Calculated results with some random noise added

- o-HfO₂ (Pca2₁), Zr–O complex (Zr_{Hf}–Oᵢ): approximate DFT-HSE06 transition level above valence band (0/-2) 1.61 eV